Machine-learning estimates for materials that may not exist (not calculations)

[ML-DFT (r2SCAN)] Y16Sc9In4Ga3 (P2/c): Pugh ratio (K/G) = 1.66
[ML-DFT (r2SCAN)] Hf₈Cu₅Pb₂ intermetallic (P4/mmm, #123): Pugh ratio (K/G) = 2.54
[ML-DFT (r2SCAN)] PtPdNiAl₂Mg (P1, #1): Pugh ratio (K/G) = 2.84
[ML-r2SCAN+rVV10] I₂SbP (P4̄m2, #115): Pugh ratio (K/G) = 1.73
[ML-DFT (r2SCAN)] Ru3CoB4 (Pm): Pugh ratio (K/G) = 2.15
[ML-DFT (r2SCAN)] Y2CoZn (P21/m): Pugh ratio (K/G) = 3.02
[ML-DFT (r2SCAN)] Al₃C₂Sn (P6₃/mmc, #194): Pugh ratio (K/G) = 1.83
[ML-DFT (r2SCAN)] AcNiIrGa₂ intermetallic (P4₂/mcm, #132): Pugh ratio (K/G) = 2.54
[ML-r2SCAN+rVV10] Cs₅GeN₃ (Pnma, #62): Pugh ratio (K/G) = 2.58
[ML-DFT (r2SCAN)] Ni₃IrK₂Al₃ intermetallic (P6̄2m, #189): Pugh ratio (K/G) = 1.99
[ML-DFT (r2SCAN)] Pd₅Cu₄Ag intermetallic (P4/mmm, #123): Pugh ratio (K/G) = 3.59
[ML-DFT (r2SCAN)] strontium osmium oxide Sr₂OsO₄ (I4/mmm, #139): Pugh ratio (K/G) = 2.06
[ML-DFT (r2SCAN)] gadolinium fluoride GdF₂ (Pmmm, #47): Pugh ratio (K/G) = 2.28
[ML-DFT (r2SCAN)] Cu₅InAl₃ intermetallic (P2₁/m, #11): Pugh ratio (K/G) = 2.18
[ML-r2SCAN+U+rVV10] magnesium gallium chloride MgGa₂Cl₈ (Pc, #7): Pugh ratio (K/G) = 1.75
[ML-DFT (r2SCAN)] FeZnTiS₂O₂ (Imma, #74): Pugh ratio (K/G) = 2.40
[ML-DFT (r2SCAN)] nickel potassium telluride Ni₃K₂Te₂ (R3̄m, #166): Pugh ratio (K/G) = 2.05
[ML-DFT (r2SCAN)] SiP₃ (Pnma, #62): Pugh ratio (K/G) = 1.33
[ML-DFT (r2SCAN)] Sn2Pd2Pt3 (C2/m): Pugh ratio (K/G) = 4.17
[ML-DFT (r2SCAN)] Fe₂NbScSi₂C (Cm, #8): Pugh ratio (K/G) = 1.62
[ML-DFT (r2SCAN)] Ca₄Bi₃Al intermetallic (P4/nmm, #129): Pugh ratio (K/G) = 1.60
[ML-r2SCAN+U] niobium chromium oxide NbCr₂O₅ (C2/c, #15): Pugh ratio (K/G) = 2.22
[ML-DFT (r2SCAN)] SrPd2Nb2 (P4/nmm): Pugh ratio (K/G) = 2.89
[ML-DFT (r2SCAN)] La₃CoPd intermetallic (P1̄, #2): Pugh ratio (K/G) = 3.55